glassy B37Fe46Si17 | ML-r2SCAN meta-GGA (remark: a learned potential made the glass) | density: 6.2 g/cm³
Mo3Ga(100)/ZrRu(100) interface | ML-r2SCAN+rVV10 (remark: this method failed a lab check) | work of separation: 4.7 J/m²
Pd2Ge(11-21)/Ca3BN3(110) interface | ML-r2SCAN+rVV10 (remark: this method failed a lab check) | work of separation: 1.4 J/m²
Ba9ZrBi3N2 (P42/mnm) | ML-r2SCAN+rVV10 | estimated band gap: 0.0 eV
P4/mmm SrNb4O6(001) on F-43m TlP(100) | ML-r2SCAN+rVV10 (remark: this method failed a lab check) | work of separation: 1.1 J/m²
Na2Hg2Te3 (R-3m) | ML-r2SCAN meta-GGA (remark: without LO-TO splitting) | highest zone-center phonon frequency: 177 cm-1
In0.3125Al0.375Ga0.3125As0.4375P0.5625/In0.125Ga0.875As0.6875Sb0.3125 interface on AlAs0.25P0.75(001) | ML-HSE06 + SOC (remark: this method failed a lab check) | electron barrier from the first layer into the second: -0.1 eV
V3PtC2 (P63/mmc), (10-12) face | ML-r2SCAN meta-GGA | adsorption energy of S by r2SCAN: -2.9 eV
TiPb7O16 (Immm) | ML-r2SCAN meta-GGA | mean linear thermal expansion at 300 K: 6 ppm/K
NbP(103)/Si2N2O(110) stack | ML-r2SCAN+rVV10 with HSE06 band edges (remark: this method failed a lab check) | electron barrier: 4.3 eV
Cs2HgAs6S11 (P1), temperature: 300 | ML-r2SCAN+rVV10 | mean lattice thermal conductivity with one isotope of each element at 300 K by the Boltzmann equation in r2SCAN: 0.4 W/(m K)
Ni2GeO4 (Pnma) | ML-r2SCAN0 (remark: without LO-TO splitting) | highest zone-center phonon frequency: 826 cm-1